Crystal; Symmetry; Theory; Result
trigonal Ti2BNi2Rh; P-3m1; ML-r2SCAN meta-GGA; lead of parallel spins over the best other order 1 meV per magnetic atom
monoclinic C15H10O3; Cc; ML-r²SCAN+SOC; conduction spin splitting coefficient α 0.005 eV Å
rhombohedral Ho6SeN6F6; R-3; ML-r2SCAN meta-GGA; volume 13 Å³/atom
orthorhombic Zn4Ir4Zr3; Immm; ML-r2SCAN meta-GGA; unscreened plasma energy of free electrons 3.7 eV